Compound, Symmetry, Method, Interband imaginary permittivity ε″ at 1.25 eV
LaRuIn2, Cmcm, ML-r2SCAN, 20.4
Co3BO, Pm-3m, ML-r2SCAN, 28.8